{"formula": "amorphous Li-Si-O-N (cation ratio Li:Si = 62:38, N/(N+O) = 0.22)", "xc": "ML-r2SCAN", "remark": "a learned potential made the glass", "low-frequency dielectric constant": 7.40}
{"formula": "SrSc4Au5", "sg": "P4/mmm", "xc": "ML-r2SCAN", "estimated electronic band gap [eV]": 0.00}
{"formula": "In4Fe3Ni8Pd21Au28 (11-20)", "sg": "R-3m, no. 166", "xc": "ML-PBEsol", "WF [eV]": 5.00}
{"formula": "amorphous HfMgGeOx (Hf:Mg:Ge = 75:16:9)", "xc": "ML-r²SCAN+rVV10", "remark": "a learned potential made the glass", "energy of formation ΔEf [eV per atom]": -3.46}